Estimates for ideal, clean interfaces

formula  method  remark  ideal work of separation (W_sep) [J m-2]
Pm-3m BaNbO3(110) on P4mm BaTiO3(110)  ML-r2SCAN+rVV10  this method failed a lab check: work of separation  3.33
Ag (110) on Ag2F (10-10)  ML-r2SCAN+rVV10  -  1.6
PdSi (111) on LuNbO4 (010)  ML-r2SCAN+rVV10  this method failed a lab check: work of separation  0.82
Pd2B (110) on BaS3 (101)  ML-r2SCAN+rVV10  this method failed a lab check: work of separation  1.06
TaB2 (0001) on Fe2B (001)  ML-r2SCAN+rVV10  -  5.88
Fd-3m YIr2(100) on Fm-3m TbAs(100)  ML-r2SCAN+rVV10  -  2.42
P63/mmc Tm(0001) on R-3c LaAlO3(10-11)  ML-r2SCAN+rVV10  this method failed a lab check: work of separation  2.29
Fd-3m LuRh2(111) on Pa-3 RuTe2(111)  ML-r2SCAN+rVV10  this method failed a lab check: work of separation  2.86